A fitted model's guesses for known or invented materials:

When Rh4Zn3Ge (I4/mmm) is calculated with ML-r2SCAN, the Poisson's ratio is 0.31. When LaMn2RhIn (I4mm) is calculated with ML-r2SCAN, the Poisson's ratio is 0.34. When AuRhGa6 (P4/mmm) is calculated with ML-r2SCAN, the Poisson's ratio is 0.39. We ran ML-r2SCAN on LaAg2Al (R-3m) and found that its Poisson's ratio is 0.34. We ran ML-r2SCAN on Li2NiSn2 (I41/amd) and found that its Poisson's ratio is 0.28. We ran ML-r2SCAN on Ca3Hf2ZrN6 (C2/m) and found that its Poisson's ratio is 0.19. We ran ML-r2SCAN on HfAgAu6 (C2/m) and found that its Poisson's ratio is 0.40. We ran ML-r2SCAN on CsCrPuO6 (Imma) and found that its Poisson's ratio is 0.27. We ran ML-r²SCAN+rVV10 on AgMnSc2Se4 (Fmm2) and found that its Poisson's ratio is 0.33. We ran ML-r2SCAN on PdCu2Zn (P4/mmm) and found that its Poisson's ratio is 0.32. We ran ML-r2SCAN on BaGe (Pmmn) and found that its Poisson's ratio is 0.26. When YRe2ZnAl (I-4m2) is calculated with ML-r2SCAN, the Poisson's ratio is 0.35. We ran ML-r2SCAN on VIrRuRh (Pmmm) and found that its Poisson's ratio is 0.25. We ran ML-r2SCAN on IrNiZn2 (Cmcm) and found that its Poisson's ratio is 0.34. When Fe4CuBe4 (I4/mmm) is calculated with ML-r2SCAN, the Poisson's ratio is 0.27. We ran ML-r²SCAN+rVV10 on Ga2AlAs3 (I-4m2) and found that its Poisson's ratio is 0.24. We ran ML-r2SCAN on La5InMg6 (Cmmm) and found that its Poisson's ratio is 0.26. We ran ML-r2SCAN on La6Mg2MnFeGe4 (Ibam) and found that its Poisson's ratio is 0.25. We ran ML-r2SCAN on Ti6Ga2O (Fm-3m) and found that its Poisson's ratio is 0.32. We ran ML-r2SCAN on Sr5Si2Sb (I4/mcm) and found that its Poisson's ratio is 0.19. We ran ML-r2SCAN on Tb3Mg2Ga4Sn3Au7 (P63/m) and found that its Poisson's ratio is 0.33. When Mg2Rh3Bi2 (R3m) is calculated with ML-r2SCAN, the Poisson's ratio is 0.31. We ran ML-r2SCAN on FAg3 (Pm-3m) and found that its Poisson's ratio is 0.42. We ran ML-r²SCAN+rVV10 on YTaSe4 (C2/c) and found that its Poisson's ratio is 0.28. We ran ML-r2SCAN on In3Cu3Ni2Pt (Cmcm) and found that its Poisson's ratio is 0.36. When LaSc6Cu11Si2 (P-1) is calculated with ML-r2SCAN, the Poisson's ratio is 0.31. We ran ML-r2SCAN on GdInO2 (P3m1) and found that its Poisson's ratio is 0.33. When Mn3Sb(PO4)6 (R3) is calculated with ML-r²SCAN+U, the Poisson's ratio is 0.21. We ran ML-r2SCAN on Sc6As3Te2S (C2/m) and found that its Poisson's ratio is 0.23. We ran ML-r²SCAN+rVV10 on AgSr2GeSe4 (I-42m) and found that its Poisson's ratio is 0.34. We ran ML-r2SCAN on V5Ti (Aem2) and found that its Poisson's ratio is 0.34. When Ni4Te3Pd18Se9 (P-62m) is calculated with ML-r2SCAN, the Poisson's ratio is 0.38.